compound	space group	system	functional	remark	transition level ε(+/0) measured down from the CBM [eV]
MgSe	Fm-3m	interstitial Se	ML-HSE06	further charges may be stable	2.04
ordered InAs0.875P0.125	F-43m	Sn_In	ML-HSE06	further charges may be stable	0.00
BiV3O9	C2/m	F_O	ML-r2SCAN with HSE06 band edges	further charges may be stable	1.30
silver vanadium oxide	C2/m	Sr_Ag	ML-r2SCAN with HSE06 band edges	further charges may be stable	0.11
Sr2Mg2Be4CuSi6O21	Pmn21	O_i	ML-r2SCAN with HSE06 band edges	further charges may be stable	4.03
SrV2O6	C2/c	V vacancy	ML-r2SCAN with HSE06 band edges	further charges may be stable	2.89
BAsO3	P-1	O_i	ML-HSE06	further charges may be stable	4.84
BeZnSi2P4	I-4	Ni_Zn	ML-r2SCAN with HSE06 band edges	further charges may be stable	1.71
Ba2LaScCu2Te6	C222	K_Ba	ML-DD-RSH-CAM	further charges may be stable	1.25
Zn3TeS2	Cc	Te_Zn	ML-DD-RSH-CAM	further charges may be stable	1.69
cadmium diarsenide	P43212	N_As	ML-r2SCAN with HSE06 band edges	further charges may be stable	1.44
MgMoO4	C2/m	N on O's site	ML-HSE06	further charges may be stable	4.27